Surrogate-model predictions for materials that may not exist:

With ML-r2SCAN with HSE06 band edges, we obtain for Cl on P's site in MgCuP (Pnma) (remark: further charges may be stable) a transition level above valence band (0/-1) of 0.71 eV.
Calculations on the a-Mg0.7Hf0.3O1.3/GaN insulator-semiconductor interface with ML-r2SCAN with hybrid band edges (remark: a learned potential made the glass; this method failed a lab check) yield an electron barrier of 1.41 eV.